Calculated results with some random noise added

monoclinic HfO2 (space group P21/c), Si on Hf's site next to interstitial N by approximate DFT-HSE06 -> transition level above valence band (+3/+2) 1.09 eV
α-SnO (space group P4/nmm, No. 129), In_Sn–In_Sn pair by approximate DFT-HSE06 -> transition level above valence band (-1/-2) 0.25 eV
cubic Sc2O3 (space group Ia-3), Si on Sc's site next to Si on Sc's site by approximate DFT-HSE06 -> binding energy (positive if they attract) (Si_Sc(+1) + Si_Sc(+1) → Si_Sc–Si_Sc(+2)) 0.26 eV
alpha-quartz SiO2, C_Si–Cu_i pair by approximate DFT-HSE06 (remark: the host may rearrange around C_Si–Cu_i(-1); C_Si–Cu_i can rearrange into a lower defect; the host may rearrange around Cu_i(-1)) -> binding energy (positive if they attract) (C_Si(0) + Cu_i(-1) → C_Si–Cu_i(-1)) 1.82 eV